Q: What does ML-r2SCAN with HSE06's shift give for melt-quenched amorphous Te66Se21Si13 (remark: a learned potential made the glass; this method failed a lab check)?
A: The predicted band gap energy by the Tauc method is 0.74 eV.

Q: What does ML-r2SCAN with HSE06's shift give for amorphous Si51Ca25Fe21Zr3 oxide (remark: a learned potential made the glass; this method failed a lab check)?
A: The predicted band gap energy by the Tauc method is 4.73 eV.

Task: estimate the ML-r2SCAN with HSE06's shift result for amorphous Al43W30Y27 oxide (remark: a learned potential made the glass; this method failed a lab check).
Answer: predicted band gap energy by the Tauc method 4.40 eV

Task: estimate the ML-r2SCAN with HSE06's shift result for amorphous Cr36Ta34Al30 oxide (remark: a learned potential made the glass; this method failed a lab check).
Answer: predicted band gap energy by the Tauc method 4.03 eV

Q: What does ML-r2SCAN with HSE06's shift give for melt-quenched amorphous WO3-P2O5-ZrO2-Al2O3 (molar ratio 64.2:23.9:10.1:1.9) (remark: a learned potential made the glass; this method failed a lab check)?
A: The predicted band gap energy by the Tauc method is 4.12 eV.

Task: estimate the ML-r2SCAN with HSE06's shift result for melt-quenched amorphous Y2O3-Ta2O5-HfO2 (molar ratio 83.8:6.7:9.5) (remark: a learned potential made the glass; this method failed a lab check).
Answer: predicted band gap energy by the Tauc method 5.16 eV

Task: estimate the ML-r2SCAN with HSE06's shift result for melt-quenched amorphous SnO2-Ga2O3-ZnO-In2O3 (molar ratio 68.6:13.6:13:4.7) (remark: a learned potential made the glass; this method failed a lab check).
Answer: predicted band gap energy by the Tauc method 2.33 eV

Task: estimate the ML-r2SCAN with HSE06's shift result for melt-quenched amorphous SnO2-Al2O3-In2O3 (molar ratio 71:22.6:6.5) (remark: a learned potential made the glass; this method failed a lab check).
Answer: predicted band gap energy by the Tauc method 2.80 eV

Q: What does ML-r2SCAN with HSE06's shift give for amorphous Ge22Se43Te35 (remark: a learned potential made the glass; this method failed a lab check)?
A: The predicted band gap energy by the Tauc method is 1.06 eV.

Q: What does ML-r2SCAN with HSE06's shift give for melt-quenched amorphous Se74Ge13Te13 (remark: a learned potential made the glass; this method failed a lab check)?
A: The predicted band gap energy by the Tauc method is 1.31 eV.

Task: estimate the ML-r2SCAN with HSE06's shift result for melt-quenched amorphous Sb45Se41S14 (remark: a learned potential made the glass; this method failed a lab check).
Answer: predicted band gap energy by the Tauc method 1.16 eV

Q: What does ML-r2SCAN with HSE06's shift give for melt-quenched amorphous ZrO2-Y2O3-La2O3 (molar ratio 84.4:8.7:6.9) (remark: a learned potential made the glass; this method failed a lab check)?
A: The predicted band gap energy by the Tauc method is 5.19 eV.

Task: estimate the ML-r2SCAN with HSE06's shift result for melt-quenched amorphous As46Se43Ge11 (remark: a learned potential made the glass; this method failed a lab check).
Answer: predicted band gap energy by the Tauc method 1.34 eV

Task: estimate the ML-r2SCAN with HSE06's shift result for melt-quenched amorphous Si0.87Sr0.13O1.22N0.43 (remark: a learned potential made the glass; this method failed a lab check).
Answer: predicted band gap energy by the Tauc method 5.50 eV

Q: What does ML-r2SCAN with HSE06's shift give for melt-quenched amorphous Te59Ge22Si13Se6 (remark: a learned potential made the glass; this method failed a lab check)?
A: The predicted band gap energy by the Tauc method is 0.72 eV.

Q: What does ML-r2SCAN with HSE06's shift give for amorphous Hf33Si30La27Ti10 oxide (remark: a learned potential made the glass; this method failed a lab check)?
A: The predicted band gap energy by the Tauc method is 4.64 eV.

Task: estimate the ML-r2SCAN with HSE06's shift result for melt-quenched amorphous HfO2-SrO-SiO2 (molar ratio 45:42:13) (remark: a learned potential made the glass; this method failed a lab check).
Answer: predicted band gap energy by the Tauc method 5.54 eV

Task: estimate the ML-r2SCAN with HSE06's shift result for melt-quenched amorphous Zr0.62B0.19Y0.11Al0.08O1.21N0.4 (remark: a learned potential made the glass; this method failed a lab check).
Answer: predicted band gap energy by the Tauc method 3.76 eV

Task: estimate the ML-r2SCAN with HSE06's shift result for melt-quenched amorphous HfO2-ZrO2-Ta2O5 (molar ratio 59.4:36.5:4.2) (remark: a learned potential made the glass; this method failed a lab check).
Answer: predicted band gap energy by the Tauc method 5.07 eV

Q: What does ML-r2SCAN with HSE06's shift give for melt-quenched amorphous Se74Ge21Sn5 (remark: a learned potential made the glass; this method failed a lab check)?
A: The predicted band gap energy by the Tauc method is 1.60 eV.

Task: estimate the ML-r2SCAN with HSE06's shift result for melt-quenched amorphous In0.79Al0.21O0.86N0.42 (remark: a learned potential made the glass; this method failed a lab check).
Answer: predicted band gap energy by the Tauc method 1.99 eV

Task: estimate the ML-r2SCAN with HSE06's shift result for melt-quenched amorphous SiO2-GeO2-MgO (molar ratio 50:34:16) (remark: a learned potential made the glass; this method failed a lab check).
Answer: predicted band gap energy by the Tauc method 5.19 eV

Q: What does ML-r2SCAN with HSE06's shift give for melt-quenched amorphous Ti0.43Al0.37Zr0.16Si0.04O0.81N0.67 (remark: a learned potential made the glass; this method failed a lab check)?
A: The predicted band gap energy by the Tauc method is 3.24 eV.

Task: estimate the ML-r2SCAN with HSE06's shift result for amorphous Si47Al28Zr25 oxynitride with 9% N (remark: a learned potential made the glass; this method failed a lab check).
Answer: predicted band gap energy by the Tauc method 4.88 eV